# Surrogate-model predictions for materials that may not exist

When a H interstitial in CdMoTeO6 (P-421m) is calculated with ML-HSE06 (remark: further charges may be stable), the (+/0) defect level above the top of the valence band is 3.00 eV.
When Sb on Ge's site in SnGeO4 (Cmmm) is calculated with ML-r2SCAN with HSE06 band edges (remark: further charges may be stable), the (+/0) defect level above the top of the valence band is 2.94 eV.
We ran ML-HSE06 on Fe on Sc's site in BaSc2Si3O10 (P21/m) (remark: further charges may be stable) and found that its (+/0) defect level above the top of the valence band is 0.51 eV.
When the O vacancy in Sm3AlO6 (R-3) is calculated with ML-HSE06 (remark: further charges may be stable; 4f levels left out), the (+/0) defect level above the top of the valence band is 4.22 eV.
When interstitial N in In3Al2N5 (P2) is calculated with ML-HSE06 (remark: further charges may be stable), the (+/0) defect level above the top of the valence band is 1.73 eV.
When O incorporated on the Br sublattice in Nb3SBr7 (P3m1) is calculated with ML-r2SCAN+rVV10 with HSE06 band edges (remark: further charges may be stable), the (+/0) defect level above the top of the valence band is 0.35 eV.
We ran ML-r2SCAN+rVV10 with HSE06 band edges on P vacancy in Cs7GaP8 (F-43m) (remark: further charges may be stable) and found that its (+/0) defect level above the top of the valence band is 1.18 eV.
When C incorporated on the O sublattice in CaSnWO6 (P-31c) is calculated with ML-DD-RSH-CAM (remark: further charges may be stable), the (+/0) defect level above the top of the valence band is 4.32 eV.
We ran ML-HSE06 on the Br vacancy in CaBrF (P4/nmm) (remark: further charges may be stable) and found that its (+/0) defect level above the top of the valence band is 4.77 eV.
We ran ML-HSE06 on interstitial O in K2TeH6Se4O15 (R-3m) (remark: further charges may be stable) and found that its (+/0) defect level above the top of the valence band is 1.23 eV.
We ran ML-HSE06 on F incorporated on the Se sublattice in Ba2CaSe3 (P-3m1) (remark: further charges may be stable) and found that its (+/0) defect level above the top of the valence band is 2.72 eV.
We ran ML-HSE06 on a Zn-on-P antisite in ZnSnP2 (Pna21) (remark: further charges may be stable) and found that its (+/0) defect level above the top of the valence band is 0.71 eV.
When La incorporated on the Sr sublattice in apatite-type Sr5V3O12F is calculated with ML-HSE06 (remark: further charges may be stable), the (+/0) defect level above the top of the valence band is 4.66 eV.
We ran ML-HSE06 on Sc on Be's site in BeCl2 (Ibam) (remark: further charges may be stable) and found that its (+/0) defect level above the top of the valence band is 4.23 eV.
We ran ML-HSE06 on Cl incorporated on the O sublattice in PdGeO4 (C2/m) (remark: further charges may be stable) and found that its (+/0) defect level above the top of the valence band is 2.14 eV.
When interstitial O in BaAl2O(GaO3)2 (R32) is calculated with ML-HSE06 (remark: further charges may be stable), the (+/0) defect level above the top of the valence band is 1.14 eV.
When Mg on S's site in MgSc2S4 (Cmmm) is calculated with ML-r2SCAN with HSE06 band edges (remark: further charges may be stable), the (+/0) defect level above the top of the valence band is 2.08 eV.
When Si vacancy in Al4Si2TeS (I-4) is calculated with ML-DD-RSH-CAM (remark: further charges may be stable), the (+/0) defect level above the top of the valence band is 0.85 eV.
When Ba on Ce's site in Ba3Ce2O7 (I4/mmm) is calculated with ML-r2SCAN with HSE06 band edges (remark: further charges may be stable), the (+/0) defect level above the top of the valence band is 1.13 eV.
When In incorporated on the W sublattice in WOS (R3m) is calculated with ML-r2SCAN+rVV10 with HSE06 band edges (remark: further charges may be stable), the (+/0) defect level above the top of the valence band is 0.11 eV.
We ran ML-HSE06 on F on Se's site in Ca6SiSe8 (R-3) (remark: further charges may be stable) and found that its (+/0) defect level above the top of the valence band is 1.95 eV.
When interstitial Bi in LaBi3O6 (P21/m) is calculated with ML-HSE06 (remark: further charges may be stable), the (+/0) defect level above the top of the valence band is 2.46 eV.
When the O vacancy in BaSi(PO4)N (P3221) is calculated with ML-HSE06 (remark: further charges may be stable), the (+/0) defect level above the top of the valence band is 1.95 eV.
When the As vacancy in BeSnAsP (I212121) is calculated with ML-HSE06 (remark: further charges may be stable), the (+/0) defect level above the top of the valence band is 0.50 eV.
We ran ML-r2SCAN with HSE06 band edges on La on Ca's site in CaSc2O4 (P21/c) (remark: further charges may be stable) and found that its (+/0) defect level above the top of the valence band is 4.94 eV.
We ran ML-r2SCAN+rVV10 with HSE06 band edges on Dy incorporated on the Ga sublattice in GaAs (F-43m) (remark: further charges may be stable; 4f levels left out) and found that its (+/0) defect level above the top of the valence band is 0.01 eV.
We ran ML-HSE06 on a Cu interstitial in RhSbAs (P21/c) (remark: further charges may be stable) and found that its (+/0) defect level above the top of the valence band is 0.51 eV.
When Cl incorporated on the S sublattice in As2S3 (P21/c) is calculated with ML-HSE06 (remark: further charges may be stable), the (+/0) defect level above the top of the valence band is 1.50 eV.
We ran ML-r2SCAN+rVV10 with HSE06 band edges on Mo incorporated on the As sublattice in Ba2MgAs2 (Cmc21) (remark: further charges may be stable) and found that its (+/0) defect level above the top of the valence band is 0.41 eV.
When interstitial S in AgInS2 (Pna21) is calculated with ML-r2SCAN with HSE06 band edges (remark: further charges may be stable), the (+/0) defect level above the top of the valence band is 0.45 eV.
We ran ML-HSE06 on Nd incorporated on the Cu sublattice in Cu2SiO4 (I-42m) (remark: further charges may be stable; 4f levels left out) and found that its (+/0) defect level above the top of the valence band is 2.36 eV.
We ran ML-r2SCAN with HSE06 band edges on interstitial H in ZnSnO3 (R-3) (remark: further charges may be stable) and found that its (+/0) defect level above the top of the valence band is 3.34 eV.